Machine-learning estimates, not calculations

When Pd₃P₂S₈ (0001)/CrGeTe₃ (0001) is calculated with ML-estimated r2SCAN+rVV10, the work of separation is 0.16 J m⁻². When NbIr₃ (111)/Al₄CO₄ (010) is calculated with ML-estimated r2SCAN+rVV10 (remark: this method failed a lab check: work of separation), the work of separation is 1.59 J m⁻². When Nb₂O₅ (100) with a Na (110) overlayer is calculated with ML-estimated r2SCAN+rVV10 (remark: this method failed a lab check: a work of adhesion's change between two substrates), the work of separation is 1.37 J m⁻². We ran ML-estimated r2SCAN+rVV10 on V₆Si₅ (010)/RbAlF₄ (001) (remark: this method failed a lab check: work of separation) and found that its work of separation is 0.16 J m⁻². When TiRe (100)/Ta₂Si (211) is calculated with ML-estimated r2SCAN+rVV10, the work of separation is 5.6 J m⁻². We ran ML-estimated r2SCAN+rVV10 on LaB₆ (111)/Nb₂GaC (0001) and found that its work of separation is 3.34 J m⁻². We ran ML-estimated r2SCAN+rVV10 on VRh₃ (100)/RuAl (110) and found that its work of separation is 5.06 J m⁻². We ran ML-estimated r2SCAN+rVV10 on P63/m Ti3Se4(10-10) on P21/m ZrS3(001) (remark: this method failed a lab check: work of separation) and found that its work of separation is 1.13 J m⁻². We ran ML-estimated r2SCAN+rVV10 on MoP₂ (111)/Co₂AlSi₂ (011̄1) and found that its work of separation is 2.57 J m⁻². When CrB₄ (100)/HgIn (112̄0) is calculated with ML-estimated r2SCAN+rVV10, the work of separation is 2.4 J m⁻². We ran ML-estimated r2SCAN+rVV10 on Cr₃C (011)/Bi₂SiO₅ (110) (remark: this method failed a lab check: work of separation) and found that its work of separation is 2.69 J m⁻². We ran ML-estimated r2SCAN+rVV10 on K₂UO₄ (001)/OsP₂ (010) and found that its work of separation is 0.34 J m⁻². We ran ML-estimated r2SCAN+rVV10 on Au (100)/Ag₃PO₄ (110) (remark: this method failed a lab check: work of separation) and found that its work of separation is 1.51 J m⁻². When W₂B (101) with a Mg (0001) overlayer is calculated with ML-estimated r2SCAN+rVV10 (remark: this method has passed no lab check, and failed one on pairs that react), the work of separation is 2.81 J m⁻². When cubic La (100)/ZnSiO₃ (110) is calculated with ML-estimated r2SCAN+rVV10 (remark: this method failed a lab check: work of separation), the work of separation is 2.16 J m⁻². When Pm-3m SrTl(110) on Pnnm FeAs2(001) is calculated with ML-estimated r2SCAN+rVV10 (remark: this method failed a lab check: work of separation), the work of separation is 1.78 J m⁻². When AuI (001)/Ga₄GeO₈ (001) is calculated with ML-estimated r2SCAN+rVV10, the work of separation is 0.29 J m⁻². We ran ML-estimated r2SCAN+rVV10 on P42/mnm RuO2(100) on Cmcm V2B3(010) and found that its work of separation is 5.11 J m⁻². When P6/mmm NbB2(10-11) on P6/mmm YCu5(10-10) is calculated with ML-estimated r2SCAN+rVV10, the work of separation is 2.82 J m⁻². When Cu (111)/Sr₄P₂O (001) is calculated with ML-estimated r2SCAN+rVV10 (remark: this method failed a lab check: work of separation), the work of separation is 1.21 J m⁻². When InSb (110)/NdRhO₃ (001) is calculated with ML-estimated r2SCAN+rVV10, the work of separation is 1.17 J m⁻². We ran ML-estimated r2SCAN+rVV10 on BAs (110)/Ge (111) and found that its work of separation is 1.65 J m⁻². When WN (101̄0)/Bi₂O₂Se (103) is calculated with ML-estimated r2SCAN+rVV10 (remark: this method failed a lab check: work of separation), the work of separation is 0.94 J m⁻². When AlN (0001)B/Ba₂BiSbO₆ (0001) is calculated with ML-estimated r2SCAN+rVV10, the work of separation is 2.56 J m⁻². When YAg (110)/ErMg (100) is calculated with ML-estimated r2SCAN+rVV10, the work of separation is 2.04 J m⁻². When MoN (101̄1) with a Pt (111) overlayer is calculated with ML-estimated r2SCAN+rVV10 (remark: this method has passed no lab check, and failed one on pairs that react), the work of separation is 3.68 J m⁻². We ran ML-estimated r2SCAN+rVV10 on R-3c NdAlO3(11-20) on P42/mnm FeGa3(101) and found that its work of separation is 1.19 J m⁻². We ran ML-estimated r2SCAN+rVV10 on TaIrTe₄ (001)/Ru₅Si₃ (110) and found that its work of separation is 1.52 J m⁻². We ran ML-estimated r2SCAN+rVV10 on RbTmO₂ (101̄4)/BaPdS₂ (110) and found that its work of separation is 0.57 J m⁻². We ran ML-estimated r2SCAN+rVV10 on NbAu₂ (112̄0)/Cu₃Al (021) and found that its work of separation is 3.36 J m⁻². We ran ML-estimated r2SCAN+rVV10 on NaBr (100)/LaOF (100) and found that its work of separation is 0.41 J m⁻². We ran ML-estimated r2SCAN+rVV10 on Pd (100)/Bi₂MoO₆ (100) (remark: this method failed a lab check: work of separation) and found that its work of separation is 1.3 J m⁻².